Estimates, from a fitted model

For each compound: ML-estimated heat of formation [eV/atom]; ML-estimated bulk modulus K [GPa]; ML-estimated Debye temperature Θ_D [kelvin]; ML-estimated melting point [K]; ML-estimated nanoindentation hardness [gigapascals]
Fm-3m Cd2Ge: 0.01 59 230 719 2.1
CeC2O6: -2.20 44.9 331 983 4.3
Li2CeN2: -1.16 99 512 1630 6.5
potassium tetrachloroborate: -1.58 10.4 177 444 0.60
Cs3Mg2PtCl9: -1.95 21.7 189 862 1.4
LiBaN: -0.57 42.6 239 1065 3.1
TiAl2CdTeO8: -2.50 78 402 1458 5.9
CuMo2: 0.08 223 417 1795 5.3
Zr2Ag6Se5S2: -0.71 48.7 175 1152 1.3
Sr2GeH2O5: -2.35 61 378 1340 4.0
Cr5Ge2.76Si0.24: -0.13 125 462 1464 6.0
Dy7Cl10: -2.10 34.1 220 1219 2.1
WSeO5: -1.60 39.4 276 900 3.9
Sn0.8973Ge0.0997Se: -0.42 34.4 189 931 0.8
EuH3: -0.55 39.5 334 961 3.6
NiPb2: -0.02 71 166 797 2.1
La10Ni7: -0.30 41.3 149 919 2.2
GaMo: -0.18 185 414 1689 5.2
MgIn2Ni: -0.25 75 264 1008 3.2
Zr0.9Ba0.1O2: -3.77 167 530 2422 12
Ca5Y: 0.00 20.7 219 988 0.47
ErSi3: -0.42 96 412 1396 5.5
LaYNiRu2: -0.30 104 208 1371 4.4
Cu0.6Al1.4Nb: -0.43 158 502 1740 9
K2Mg2C6Te6S6O3: -0.46 11.6 159 618 1.6
Bi3IO4: -1.21 47.3 190 1138 2.0
P-3m1 Rb2SnF6: -2.98 24.0 219 983 1.0
Sr5Hf3Ge2O15: -3.29 176 490 2327 11
erbium trihydride: -0.62 90 424 1383 6.9
ScC6N6: 0.07 35.7 403 733 4.5
Fe3Sb: -0.03 105 296 1289 3.9
Ir0.82Co0.18O2: -0.90 276 428 1681 14